Neural-network predictions for possibly hypothetical materials (not simulated directly).

Compound; Symmetry; Functional; Daylight through a 10 nm film [%]
Y5NiIn2; Pbam, orthorhombic; ML-r2SCAN; 34.4